- trigonal ZrScMgN3 (space group P3_112), (2-1-14) surface: ML-r²SCAN surface energy σ 1.39 J/m^2
- orthorhombic NbSr2N3 (space group Cmc2_1), (100) surface: ML-r²SCAN ionization energy 2.60 eV
- monoclinic Mg4Ca2Si3O9C3N6 (space group C2/c): ML-PBE0 predicted band gap 6.39 eV
- RbNa2B6O10Br (space group Pnma), interstitial O: ML-r2SCAN with HSE06 band edges (remark: further charges may be stable) (+/0) level relative to the valence band maximum 1.02 eV
- monoclinic Ga14Te9MoOs7 (space group P2_1/c): ML-evGW0 predicted band gap 0.86 eV
- tetragonal InAl3Bi4Mg2 (space group P-4m2): ML-r²SCAN predicted band gap 0.00 eV
- Ba3La9O15N (space group Pm): ML-HSE06 predicted band gap 2.98 eV
- Ti (space group Im-3m), dilute Mo solute: ML-r²SCAN solution enthalpy referenced to the pure solute element 0.28 eV